The numbers that follow are not calculations or measurements: all are machine-learned estimates of what the specified method would give. Some random noise has been added.

Density functional theory with ML-HSE06 puts the E$_{b}$ (energy released on pairing) for neutral pair from neutral constituents for a zinc interstitial defect paired with a selenium dopant on a germanium site in zinc blende Si$_{0.5}$Ge$_{0.5}$ (F$\bar{4}$3m, no. 216, chemically ordered alloy) at about 1.18 eV.
The predicted binding energy (neutral defects, positive = bound) for substitutional Bi adjacent to substitutional vanadium in Si-I, using ML-HSE06, is about 1.32 eV.
For Al on Si's site next to interstitial Ni in diamond cubic Si (Fd-3m), the binding energy E<sub>b</sub> (neutral pair from neutral constituents, positive means attraction) expected from ML-HSE06 is 1.7 eV.
Within ML-HSE06, the sequential binding energy (energy with which the preformed neutral cluster holds one further neutral interstitial) for the Mg3V cluster in Ge with interstitial Ta attached comes to about 2.71 eV.
ML-HSE06 association energy (> 0 is attractive) for neutral defects for the Re-Be pair (ReSi–BeSi) in zinc-blende Si0.5Ge0.5 (an ordered alloy): 0.3 eV.
The value we adopt for the ML-HSE06 pairing energy for neutral pair from neutral constituents (positive = bound) of a vacancy of Ge next to Li on Si's site in zinc-blende SiGe (F-43m, an ordered alloy) is 1.70 eV.
The ML-HSE06 functional places the trapping energy (energy released when the neutral cluster binds one more neutral interstitial) for the Zn_i defect trapped by a monovacancy with two Te substituted in its first shell in Si (silicon) at about 3.4 eV.
The ML-HSE06 data give the vacancy-dopant cluster binding energy (amount by which the neutral cluster lies below all its isolated neutral parts) for a single SnMg2V defect in diamond-cubic Ge (Fd-3m, no. 227) as 3.6 eV.
The ML-HSE06 number for the binding energy (positive if they attract) (between neutral defects) of the In–Al complex (In_Ge–Al_i) in Ge is 1.3 eV.
With exchange and correlation described by ML-HSE06, the association energy (neutral defects, positive if bound) for a W–S defect pair (W_Si–S_Si) in zinc-blende SiGe (an ordered alloy) is about 1.4 eV.
Our ML-HSE06 estimate of the binding energy (positive if they attract) (between neutral defects) for the scandium-antimony pair (Scᵢ–Sb(Si)) in Si (silicon) is 0.31 eV.
Q: What is the ML-HSE06 binding energy (positive if they attract) (between neutral defects) for a vacant silicon site next to a vanadium dopant on a germanium site in zincblende Si₀.₅Ge₀.₅ (ordered alloy structure)? A: 2.39 eV.
For the association energy (positive if bound) for neutral defects of the (Fe_Si + Mn_i) complex in zincblende SiGe (an ordered alloy), ML-HSE06 yields 2.1 eV.
The ML-HSE06 data give the binding energy (energy cost of separating the pair) for neutral defects for the O–Ca complex (O$_\text{i}$–Ca$_\text{Ge}$) in α-germanium as 1.0 eV.
Property: total binding energy (fully separated minus clustered, neutral charge states throughout); system: a vacancy decorated with one Al and one N on adjacent substitutional sites in diamond-cubic Ge (Fd-3m); ML-HSE06 value: 2.17 eV.
Property: sequential binding energy (energy with which the preformed neutral cluster holds one further neutral interstitial); system: one Cl atom in an interstitial position attached to the vacancy-centred Al4V cluster in elemental silicon (Si); ML-HSE06 value: 5.0 eV.
ML-HSE06 predicts the association energy (neutral defects, energy cost of separating the pair) for the Mn interstitial paired with the Nb interstitial in zinc-blende SiGe (chemically ordered alloy) to be 1.1 eV.
